A fitted model's guesses for real and hypothetical materials (not simulated directly)

We ran ML-DFT-r2SCAN on Li6O(AsO4)I [F-43m] and found that its predicted band gap is 4.25 eV.

When tetragonal Cs8Rb3In3NiAs8 [P-4m2] is calculated with ML-DFT-r2SCAN, the predicted band gap is 0.40 eV.

When monoclinic CsMn2Cr9Ga4As4 [Cm] is calculated with ML-r2SCAN+rVV10, the predicted band gap is 0.00 eV.

We ran ML-DFT-r2SCAN on orthorhombic Ba2Au3 [Immm] and found that its predicted band gap is 0.00 eV.